Estimates, from a fitted model

Summary
Ca₆HfO₇.₂S₀.₈
ML-estimated bulk modulus K: 110 gigapascals